ML estimates for materials that may not exist:

## Y3InN (P63/m)
ML-r2SCAN meta-GGA results
estimated band gap: 0.00 eV

## Nb3VS6(10-10) (P6322)
ML-r2SCAN meta-GGA results
E_surf: 1.56 J m⁻²

## bilayer Re3Se4Cl
ML-r²SCAN+rVV10 results
remark: this method failed a lab check
interlayer separation energy: 0.339 J m⁻²

## In0.5Al0.125Ga0.375As/Al0.8125In0.1875Sb interface, strained to InAs (001)
ML-HSE06 with spin–orbit coupling results
remark: this method failed a lab check
Ev(In0.5Al0.125Ga0.375As) - Ev(In0.1875Al0.8125Sb): -0.28 eV